Surrogate-model predictions for possibly hypothetical materials

Calculations on P-62m TaN(10-11) on R-3m KNdTe2(0001) with ML-r²SCAN+rVV10 yield a d_min (film–substrate) of 2.8 Å.
With ML-DFT-r2SCAN, we obtain for LaPdMg2 (Cmcm) a C12 of 39 GPa.